Surrogate-model predictions

## NbGa$_3$ (101) on a CaTiO$_3$ (010) substrate
ML-estimated r2SCAN+rVV10 results
remark: this method failed a lab check: work of separation
interface separation energy: 1.1 J/m²

## MgB$_2$ (0001) on a LiZnP (110) substrate
ML-estimated r2SCAN+rVV10 results
remark: this method failed a lab check: work of separation
interface separation energy: 2.11 J/m²

## TiB$_2$ (0001) on a TaB$_2$ (0001) substrate
ML-estimated r2SCAN+rVV10 results
interface separation energy: 8.14 J/m²

## TaNi$_3$ (100) on a Na$_3$As (0001) substrate
ML-estimated r2SCAN+rVV10 results
remark: this method failed a lab check: work of separation
interface separation energy: 1.19 J/m²

## LaSn$_3$ (100) on a ThN (110) substrate
ML-estimated r2SCAN+rVV10 results
interface separation energy: 1.85 J/m²

## Ge$_2$As$_2$Te$_5$ (0001) on an As$_2$Te$_3$ (001) substrate
ML-estimated r2SCAN+rVV10 results
interface separation energy: 0.3 J/m²

## CdSiAs$_2$ (101) on a CsF (110) substrate
ML-estimated r2SCAN+rVV10 results
interface separation energy: 0.52 J/m²

## Fm-3m Pt(100) on C2/m Nb6C5(11-1)
ML-estimated r2SCAN+rVV10 results
interface separation energy: 4.71 J/m²